Machine-learning estimates, not calculations

- P63/mmc AlTi4N3(0001) on Fm-3m Rb2PtCl6(100): estimated r2SCAN+rVV10 (remark: this method failed a lab check: work of separation) work of separation 0.9 J/m²
- P21/c TlAsS2(001)/P21/c Ba2TiO4(001) interface: estimated r2SCAN+rVV10 work of separation 0.6 J/m²
- Fd-3m LiZn(111) on Fm-3m Cu(111): estimated r2SCAN+rVV10 work of separation 2.1 J/m²
- P63/mmc C(0001) on P63/mmc Cd(10-11): estimated r2SCAN+rVV10 work of separation 0.3 J/m²
- Fm-3m LuS(100)/Pnna GeAsSe(001) interface: estimated r2SCAN+rVV10 (remark: this method failed a lab check: work of separation) work of separation 0.9 J/m²
- TiN(001) on BaO(001) (rock salt structure): estimated r2SCAN+rVV10 (remark: this method failed a lab check: a work of adhesion's change between two substrates) work of separation 0.8 J/m²
- Pm-3m LaPd3(100)/P21/c As2Se3(010) interface: estimated r2SCAN+rVV10 (remark: this method failed a lab check: work of separation) work of separation 1.6 J/m²
- WO3(010) covered by Ir(001): estimated r2SCAN+rVV10 (remark: this method failed a lab check: a work of adhesion's change between two substrates) work of separation 0.8 J/m²
- I41md TaP(103)/Fm-3m GeTe(111) interface: estimated r2SCAN+rVV10 (remark: this method failed a lab check: work of separation) work of separation 1 J/m²
- P42/mnm TaO2(101)/P31c Si3N4(10-10) interface: estimated r2SCAN+rVV10 (remark: this method failed a lab check: work of separation) work of separation 2.1 J/m²
- P6/mmm SrPd5(11-21)/Pca21 ZrO2(110) interface: estimated r2SCAN+rVV10 (remark: this method failed a lab check: work of separation) work of separation 1.6 J/m²
- Al(001) on BN(0001) (layered boron nitride structure): estimated r2SCAN+rVV10 (remark: this method failed its lab check) work of separation 0.3 J/m²
- I4/mcm TiSb2(112)/Pnnm FeP2(010) interface: estimated r2SCAN+rVV10 (remark: this method failed a lab check: work of separation) work of separation 2 J/m²
- Fm-3m Pd(110)/P21/m HfSe3(001) interface: estimated r2SCAN+rVV10 (remark: this method failed a lab check: work of separation) work of separation 1.8 J/m²
- P63/mmc C(0001)/Fddd TiSi2(111) interface: estimated r2SCAN+rVV10 work of separation 0.3 J/m²
- I4/mmm K2MgH4(001)/Fddd RuAl2(001) interface: estimated r2SCAN+rVV10 work of separation 0.6 J/m²